Neural-network predictions for possibly hypothetical materials (not calculations):

* CsKTe4RuPt (P2): ML-r2SCAN+rVV10 mh* 1.21 m_e
* BaWO4 (I41/a): ML-r²SCAN mh* 4.8 m_e
* YRhF4 (P2/c): ML-HSE06 with spin-orbit coupling where it matters, averaged at 300 K, over all directions direction-averaged hole mass from HSE06 2.92 m_e
* AuOF (R-3): ML-r²SCAN mh* 5.5 m_e
* GaCuGeS4 (I-4): ML-r²SCAN mh* 1.48 m_e
* 2H-strontium cobaltite: ML-r2SCAN+U mh* 2.51 m_e
* PtK2I2Cl4 (P1): ML-r2SCAN+rVV10 mh* 1.75 m_e
* Hg3La2As2Se3 (P-1): ML-r²SCAN mh* 0.55 m_e
* BaBiInHfO6 (P1): ML-r2SCAN+U mh* 3.16 m_e
* Ba2Te2O7 (P2/m): ML-r²SCAN mh* 2.11 m_e
* Bi6ZnMg2Cs12 (P2): ML-r2SCAN+rVV10 mh* 2.62 m_e
* silver tetrachlorogallate (R3m): ML-r2SCAN+rVV10 mh* 6.3 m_e
* Mg2SnO4 (Pbam): ML-r²SCAN mh* 2.76 m_e
* C14H15BiO2 (P-1): ML-r2SCAN+rVV10 mh* 5.9 m_e
* BaAtF (P4/nmm): ML-r2SCAN+rVV10 mh* 1.21 m_e
* CaSr2C6O6N6 (R-3): ML-r²SCAN mh* 8.9 m_e